# Approximate values from a learned model

With ML-r²SCAN+rVV10, we obtain for melt-quenched amorphous As18Sb18Se64 (remark: a learned potential made the glass) an average coordination number of 2.
With ML-r²SCAN+rVV10, we obtain for melt-quenched amorphous B67H33 (at.%, ρ = 1.858 g/cm³) (remark: a learned potential made the glass; the potential biases the coordination) an average coordination number of 6.
Calculations on melt-quenched amorphous As42Sb25Se33 with ML-r²SCAN+rVV10 (remark: a learned potential made the glass) yield an average coordination number of 3.
Calculations on a-Ta50Al37As8Sb5 with ML-r²SCAN+rVV10 (remark: a learned potential made the glass) yield an average coordination number of 12.
Calculations on melt-quenched amorphous Zr34Se66 with ML-r²SCAN+rVV10 (remark: a learned potential made the glass) yield an average coordination number of 5.
Calculations on amorphous Ge19As15Se44Te22 with ML-r²SCAN+rVV10 (remark: a learned potential made the glass) yield an average coordination number of 3.
With ML-DFT (r2SCAN), we obtain for amorphous W52B48 (remark: a learned potential made the glass) an average coordination number of 11.
Calculations on melt-quenched amorphous Y10Fe8B4P78 with ML-DFT (r2SCAN) (remark: a learned potential made the glass) yield an average coordination number of 6.
Calculations on a-Ni40Zr39Y21 with ML-DFT (r2SCAN) (remark: a learned potential made the glass) yield an average coordination number of 12.
With ML-r²SCAN+rVV10, we obtain for melt-quenched amorphous Ta41Sb29Se30 (remark: a learned potential made the glass) an average coordination number of 7.
With ML-r²SCAN+rVV10, we obtain for melt-quenched amorphous Se75S25 (at.%) (remark: a learned potential made the glass) an average coordination number of 2.
Calculations on amorphous Co67Ti17B8Si8 with ML-DFT (r2SCAN) (remark: a learned potential made the glass) yield an average coordination number of 12.
Calculations on amorphous Sb26P29Se42Te3 with ML-r²SCAN+rVV10 (remark: a learned potential made the glass) yield an average coordination number of 3.
Calculations on melt-quenched amorphous Ge15Sb9Te38Se38 with ML-r²SCAN+rVV10 (remark: a learned potential made the glass) yield an average coordination number of 2.
Calculations on a-Cr43Fe38B19 with ML-DFT (r2SCAN) (remark: a learned potential made the glass) yield an average coordination number of 12.
With ML-r²SCAN+rVV10, we obtain for amorphous Ti94H2B4 at 2.661 g/cm³ (remark: a learned potential made the glass; the potential biases the coordination) an average coordination number of 9.